Within ML-HSE06, N_O in Ge2SiO6 [C2/m] (remark: further charges may be stable) is found to have a transition level above valence band (0/-1) of 2.92 eV. Within ML-r2SCAN, the Al5As3Te3 (0 0 1) surface [Pmm2] is found to have a surface energy of 0.55 J/m2. amorphous tin zinc hafnium oxide (Sn0.69Zn0.2Hf0.11O1.8) was studied in ML-r2SCAN (remark: a learned potential made the glass), where its static dielectric constant equals 15.2. Within ML-r2SCAN with HSE06 band edges, Sn vacancy in SrSn4(PO4)6 [R-3] (remark: further charges may be stable) is found to have a transition level above valence band (0/-1) of 2.14 eV. Y4V2Te [R-3m] was studied in ML-r2SCAN+rVV10, where its bulk modulus equals 54 GPa. Within ML-r2SCAN, V as a dilute alloying solute in Ir [P6_3/mmc] is found to have a heat of solution from its element of -2.07 eV. Within ML-r2SCAN, Ti3CN [R-3] is found to have a mean linear thermal expansion at 300 K of 5.7 ppm/K. K2Hf2O5 [Pnna] was studied in ML-r2SCAN, where its mean electron effective mass equals 0.88 m_e.